Machine-learning estimates, not calculations

The Sn(Si)-V(O) complex in α-quartz SiO₂ was studied in ML-estimated HSE, where its binding energy (isolated defects minus complex) for neutral pair from neutral constituents equals 1.89 eV.
The As(N)-Y(Al) complex in wurtzite AlN was studied in ML-estimated HSE, where its binding energy (isolated defects minus complex) for neutral pair from neutral constituents equals -0.19 eV.
Oxygen-vacancy-assisted migration of oxygen-site iodine in wurtzite BeO (P6₃mc) (+1 charge state) was studied in ML-estimated HSE, where its migration barrier equals 5.2 eV.
B on Mo's site next to Ta on Mo's site in 2H-MoS2 (P63/mmc) was studied in ML-HSE, where its binding energy (isolated defects minus complex) for B(Mo)²⁻ + Ta(Mo)⁻ -> (B(Mo)–Ta(Mo))³⁻ equals -0.72 eV.
Oxygen-vacancy-assisted migration of oxygen-site tellurium in monoclinic HfO₂ (P2₁/c) (neutral) was studied in surrogate r²SCAN, where its migration barrier equals 3.29 eV.
Within estimated HSE, the As(O)-In(Zn) complex in wurtzite ZnO (P6₃mc) is found to have a binding energy (isolated defects minus complex) for neutral pair from neutral constituents of 1.74 eV.
Bi migration by the vacancy mechanism in SiC (F-43m) (3C, on Si's site, paired with a vacancy of Si, charge +2) was studied in ML-estimated HSE, where its migration barrier equals 7.33 eV.
Within estimated HSE, interstitial Be next to interstitial Mn in wurtzite GaN (P63mc) is found to have a binding energy (isolated defects minus complex) for Beᵢ²⁺ + Mnᵢ⁰ + 2 e⁻ -> (Beᵢ–Mnᵢ)⁰ of 0.92 eV.